Surrogate-model predictions

crystal	functional	remark	work of separation [J m-2]
I-42d CuInS2(101) on Ibam Ba2ZnSb2(010)	estimated r2SCAN+rVV10	-	0.83
Pm-3m ScPt3(111) on C2/m TaTe2(20-1)	estimated r2SCAN+rVV10	-	1.47
Pm-3m ThTe(110) on Fd-3m LaPt2(110)	estimated r2SCAN+rVV10	-	2.78
P3121 IrGe4(10-11) on Pnnm RuSb2(010)	estimated r2SCAN+rVV10	this method failed a lab check: work of separation	1.72
P4/mmm TiAl(110) on R-3m AgScO2(01-12)	estimated r2SCAN+rVV10	this method failed a lab check: work of separation	2.15
hexagonal Li3P (10-10) deposited on hexagonal SrCuAs (10-12)	estimated r2SCAN+rVV10	-	0.77
P63mc CdSe(11-20) on Fm-3m BaS(100)	estimated r2SCAN+rVV10	-	0.4
tetragonal FePt (100) deposited on orthorhombic Ru2Si (100)	estimated r2SCAN+rVV10	-	5.2